Estimates from a network trained on simulations for known or invented materials (not first-principles results)

| formula | functional | remark | formation energy E<sub>f</sub> [eV per atom] |
|---|---|---|---|
| melt-quenched amorphous Fe<sub>0.73</sub>B<sub>0.13</sub>Cr<sub>0.08</sub>Si<sub>0.06</sub> | ML-r2SCAN meta-GGA | a learned potential made the glass | 0.07 |
| glassy Si<sub>0.57</sub>La<sub>0.15</sub>B<sub>0.15</sub>Al<sub>0.13</sub>O<sub>1.78</sub> | ML-r²SCAN+rVV10 | a learned potential made the glass | -3.06 |
| amorphous Co81B14Hf5 | ML-r2SCAN meta-GGA | a learned potential made the glass | 0.01 |
| amorphous In80Sn16Hf4 oxide | ML-r²SCAN+rVV10 | a learned potential made the glass | -1.87 |
| glassy Nb<sub>0.75</sub>Ge<sub>0.13</sub>In<sub>0.12</sub>O<sub>2.31</sub> | ML-r²SCAN+rVV10 | a learned potential made the glass | -2.62 |
| melt-quenched amorphous Co<sub>0.9</sub>Ti<sub>0.06</sub>B<sub>0.04</sub> | ML-r2SCAN meta-GGA | a learned potential made the glass | 0.06 |
| glassy Ti<sub>0.48</sub>La<sub>0.4</sub>Nb<sub>0.12</sub>O<sub>1.86</sub> | ML-r²SCAN+rVV10 | a learned potential made the glass | -3.51 |
| glassy C<sub>0.7</sub>B<sub>0.24</sub>Hf<sub>0.06</sub> | ML-r2SCAN meta-GGA | a learned potential made the glass | 0.14 |
| glassy silicon-hydrogen (53 at.% Si and 47 at.% H, ρ = 2.115 g/cm³) | ML-r²SCAN+rVV10 | a learned potential made the glass | 0.22 |
| melt-quenched amorphous Fe<sub>0.71</sub>B<sub>0.19</sub>Ta<sub>0.1</sub> | ML-r2SCAN meta-GGA | a learned potential made the glass | 0.03 |
| amorphous Ba75Hf19Y6 oxide | ML-r²SCAN+rVV10 | a learned potential made the glass | -3.19 |
| glassy Te<sub>0.31</sub>Se<sub>0.25</sub>S<sub>0.23</sub>Ge<sub>0.21</sub> | ML-r²SCAN+rVV10 | a learned potential made the glass | -0.10 |
| amorphous Ge43Te29Se28 | ML-r²SCAN+rVV10 | a learned potential made the glass | -0.04 |
| amorphous Hf70Ba11Si11Ni8 oxide | ML-r²SCAN+rVV10 | a learned potential made the glass | -3.52 |
| glassy Ta<sub>0.51</sub>Ti<sub>0.27</sub>Ge<sub>0.22</sub>O<sub>2.25</sub> | ML-r²SCAN+rVV10 | a learned potential made the glass | -2.81 |
| amorphous Zr60W35Ir5 | ML-r2SCAN meta-GGA | a learned potential made the glass | 0.12 |